Estimated by a model fitted to DFT

bulk 2H-WSe2, first-neighbour pair formed by an interstitial Li atom and Ca occupying one W site by ML-predicted HSE06 (remark: shallow levels aren't counted) → +1/0 thermodynamic level (from VBM) 0.06 eV
diamond cubic Si in Fd-3m, interstitial Cr next to interstitial K by ML-predicted HSE06 (remark: shallow levels aren't counted) → transition level above valence band (+2/+1) 0.69 eV
low quartz (SiO2), substitutional Ca on the Si site next to substitutional Y on the Si site by ML-HSE06 (remark: shallow levels aren't counted) → location of ε(0/-1) above the valence band edge 2.45 eV
hafnon (HfSiO4), Mg on Si's site next to interstitial N by ML-HSE06 (remark: shallow levels aren't counted) → ε(-1/-2) referenced to the valence band edge 3.84 eV
monoclinic ZrO2, first-neighbour pair formed by Na substituting for Zr and Nb substituting for Zr by ML-predicted HSE06 (remark: shallow levels aren't counted) → transition level for -2/-3 relative to the VBM 4.46 eV
wurtzite AlN in P63mc, nearest-neighbour configuration of the As_N substitutional defect and substitutional Fe on the Al site by surrogate HSE06 (remark: shallow levels aren't counted) → energy of the +4/+3 transition above the valence band top 0.09 eV
alpha-BeO, N_O-Ni_i pair by ML-estimated HSE06 (remark: shallow levels aren't counted) → +1/0 ionization level above the VBM 4.3 eV
c-BN, 1NN complex of substitutional Ca on the B site with substitutional C on the B site by ML-predicted HSE06 (remark: shallow levels aren't counted) → ε(+1/0) above the valence band maximum 0.65 eV
alpha-Al2O3, substitutional Ga on the Al site directly beside the In_Al substitutional defect by ML-HSE06 (remark: shallow levels aren't counted) → location of ε(0/-2) above the valence band edge 7.36 eV
wurtzite ZnO, P occupying one Zn site in the first coordination shell of a single H interstitial by ML-HSE06 (remark: shallow levels aren't counted) → (+2/0) level measured from the valence band maximum 2.48 eV
rutile GeO2, Al_Ge-K_Ge complex by estimated HSE06 (remark: shallow levels aren't counted) → 0/-1 thermodynamic level (from VBM) 1.09 eV
rhombohedral LaAlO3, Mo-on-La substitution in the first coordination shell of Ga at a site normally held by Al by ML-HSE06 (remark: shallow levels aren't counted) → location of ε(+2/+1) above the valence band edge 2.47 eV